Surrogate-model predictions for known or invented materials.

We ran ML-r²SCAN+rVV10 with HSE06 band edges on orthorhombic YAlO$_3$(110) on top of rhombohedral Ba$_2$PCl(10$\bar{1}$4) and found that its valence band offset (YAlO$_3$ relative to Ba$_2$PCl) is -3.42 eV.

When cubic Na$_2$S(110) on top of triclinic HfZrO$_4$(001) [baddeleyite (001)] is calculated with ML-r²SCAN+rVV10 with HSE06 band edges, the valence band offset (Na$_2$S relative to HfZrO$_4$) is 1.18 eV.

We ran ML-r²SCAN+rVV10 with HSE06 band edges on cubic LiH(100) on top of cubic CaS(100) and found that its valence band offset (LiH relative to CaS) is 0.19 eV.

We ran ML-r²SCAN+rVV10 with HSE06 band edges on Cmce LaOS(201) on P42/mnm ZnF2(110) and found that its valence band offset (LaOS relative to ZnF$_2$) is 4.56 eV.

When monoclinic ZrSe$_3$(001) on top of cubic LaAlO$_3$(100), lattice match 2 is calculated with ML-r²SCAN+rVV10 with HSE06 band edges, the valence band offset (ZrSe$_3$ relative to LaAlO$_3$) is 0.68 eV.

We ran ML-r²SCAN+rVV10 with HSE06 band edges on cubic PbF$_2$(110) on top of monoclinic NdSe$_2$(100) (remark: 4f levels left out) and found that its valence band offset (PbF$_2$ relative to NdSe$_2$) is -3.46 eV.

When monoclinic Bi$_2$O$_3$(010) on top of monoclinic HfSe$_3$(001), lattice match 2 is calculated with ML-r²SCAN+rVV10 with HSE06 band edges, the valence band offset (Bi$_2$O$_3$ relative to HfSe$_3$) is -0.07 eV.

We ran ML-r²SCAN+rVV10 with HSE06 band edges on tetragonal SrO$_2$(001) on top of orthorhombic BaH$_2$(001), lattice match 2 and found that its valence band offset (SrO$_2$ relative to BaH$_2$) is -0.95 eV.

We ran ML-r²SCAN+rVV10 with HSE06 band edges on orthorhombic Gd$_3$NbO$_7$(010) on top of orthorhombic Ca$_2$GeO$_4$(010), lattice match 2 (remark: 4f levels left out) and found that its valence band offset (Gd$_3$NbO$_7$ relative to Ca$_2$GeO$_4$) is 1.08 eV.

When tetragonal ZnAl$_2$Te$_4$(100) on top of tetragonal SrMoO$_4$(001) is calculated with ML-r²SCAN+rVV10 with HSE06 band edges, the valence band offset (ZnAl$_2$Te$_4$ relative to SrMoO$_4$) is 2.00 eV.

When orthorhombic LaGaO$_3$(110) on top of rhombohedral AlF$_3$(0001), lattice match 2 is calculated with ML-r²SCAN+rVV10 with HSE06 band edges, the valence band offset (LaGaO$_3$ relative to AlF$_3$) is 4.02 eV.

When cubic NaCl(100) on top of SiC(110) [F$\bar{4}$3m] is calculated with ML-r²SCAN+rVV10 with HSE06 band edges, the valence band offset (NaCl relative to SiC) is -2.87 eV.